Within ML-r²SCAN+rVV10 with HSE06 band edges, the RbLuSe2(0001)/SiO2(001) (I-42d) heterointerface is found to have a VBO (RbLuSe2 relative to SiO2) of 5.75 eV. Within ML-HSE06, Rb2FrH3 [Aea2, no. 41] is found to have a predicted E_gap of 3.29 eV. GaCrV3Ti2O11 [Cm, no. 8] was studied in ML-r²SCAN+U and HSE06, where its low-frequency dielectric constant equals 17.6. Within ML-r²SCAN with hybrid band edges, amorphous Nb0.6Hf0.4O1.4N0.6 in contact with SiGe3 (remark: a learned potential made the glass; this method failed a lab check) is found to have a conduction band offset (CBO, barrier for electrons) of 0.51 eV.